Properties predicted by machine learning for materials that may not exist (not simulated directly).

According to ML-r²SCAN, Hf3Sb on amorphous Al2O3 (remark: a learned potential made the glass; this method failed a lab check) has an effective work function of 3.7 eV.